1. tetragonal PbSeO3 (lead selenite) (P41, No. 76): ML-DFT-r2SCAN electron polaron mass 1.73 m0